Estimated by a model fitted to DFT

The (Ag_Si + Be_Si) complex in sinoite (Si2N2O) was studied in ML-predicted DFT-HSE06 (remark: shallow levels aren't counted), where its transition level above valence band (-1/-2) equals 2 eV. Within ML-DFT-HSE06, a N-site vacancy complexed with a vanadium interstitial defect in aluminum nitride (AlN) (remark: shallow levels aren't counted) is found to have a transition level above valence band (+3/+2) of 1.6 eV. The (Br_O + Be_i) complex in alpha-quartz SiO2 was studied in ML-predicted DFT-HSE06 (remark: shallow levels aren't counted), where its transition level above valence band (+3/+1) equals 3.07 eV. Al on Zr's site next to Zn on Zr's site in monoclinic ZrO2 (P21/c) was studied in surrogate DFT-HSE06 (remark: shallow levels aren't counted), where its transition level below conduction band (0/-1) equals 4.17 eV.